Estimates for ideal, clean interfaces

formula	functional	remark	W_sep [J/m2]
Sc5Si3(0001) (P63/mcm)/Nb(110) (Im-3m) interface	ML-predicted r2SCAN+rVV10	-	3.44
HfRu(111) (Pm-3m)/Sb(0001) (R-3m) interface	ML-predicted r2SCAN+rVV10	-	3.04
YGa2(11-20) (P6/mmm)/Cu2SnTe3(101) (Imm2) interface	ML-predicted r2SCAN+rVV10	-	1.53
P4/mmm MnGa(001) on Pnma Co2Si(100)	ML-predicted r2SCAN+rVV10	-	4.78
ScB2(10-11) (P6/mmm)/KZnF3(110) (Pm-3m) interface	ML-predicted r2SCAN+rVV10	this method failed a lab check: work of separation	1.6
Pnnm CrB4(101) on R-3c LaCuO3(01-12)	ML-predicted r2SCAN+rVV10	-	4.78
Nb3Ge(100) (Pm-3n)/FeSn(20-21) (P6/mmm) interface	ML-predicted r2SCAN+rVV10	-	3.16
YSb(100) (Fm-3m)/TiN(100) (Fm-3m) interface	ML-predicted r2SCAN+rVV10	-	0.95
Pnma Co2Si(101) on P42/mnm MgF2(110)	ML-predicted r2SCAN+rVV10	this method failed a lab check: work of separation	0.74
P6/mmm YbSi2(10-11) on Pm-3m NbIr3(111)	ML-predicted r2SCAN+rVV10	-	3.49
Mo5Si3(110) (I4/mcm)/Mo3Ga(110) (Pm-3n) interface	ML-predicted r2SCAN+rVV10	-	5.24
ScNi2(111) (Fd-3m)/Fe2B(101) (I4/mcm) interface	ML-predicted r2SCAN+rVV10	-	3.92
Pm-3m HoTl(100) on P63mc GaN(10-10)	ML-predicted r2SCAN+rVV10	this method failed a lab check: work of separation	2.77
P-43m Cu3TaS4(100) on Fm-3m TbN(100)	ML-predicted r2SCAN+rVV10	-	1.1
InBr(010) (Cmcm)/GeO2(10-11) (P3121) interface	ML-predicted r2SCAN+rVV10	-	0.84
Dy2O2Te(101) (I4/mmm)/MgTe(10-10) (P63mc) interface	ML-predicted r2SCAN+rVV10	-	0.65